Neural-network predictions for known or invented materials:

| Crystal | Theory | Energy per unit interface area [J m⁻²] |
|---|---|---|
| VP/Si (100) stack, with segregated Mg | ML-r²SCAN | 1.47 |
| ZrRuSi/4H-SiC (0001) stack | ML-r²SCAN | 1.77 |